Approximate values from a learned model for materials that may not exist (not simulated directly):

[ML-r2SCAN+rVV10] melt-quenched amorphous Zr0.84Hf0.16O2 (remark: a learned potential made the glass): formation energy = -3.68 eV/atom
[ML-r2SCAN+rVV10] melt-quenched amorphous As37S33Sb30 (remark: a learned potential made the glass): formation energy = -0.02 eV/atom